* crystalline Ta₃PbPd₄/ZrO₂ gate stack, with 7 O/nm² at the interface: ML-r2SCAN meta-GGA (remark: a learned potential made the glass) work per unit area to separate the interface without relaxation 3.12 J/m^2